Estimates from a network trained on simulations for materials that may not exist (not first-principles results)

ML-r²SCAN run on BaTa4Bi (space group C2/m) finished: average imaginary part of the interband relative permittivity (800–2500 nm) = 27.6
ML-r²SCAN run on Sr2Ba12Ag5 (space group R-3m) finished: average imaginary part of the interband relative permittivity (800–2500 nm) = 28.2
ML-r²SCAN run on Sc8Ge3SeS4 (space group P4mm) finished: average imaginary part of the interband relative permittivity (800–2500 nm) = 10.1
ML-r²SCAN run on K2Fe4AsPN2 (space group P63mc) finished: average imaginary part of the interband relative permittivity (800–2500 nm) = 12.3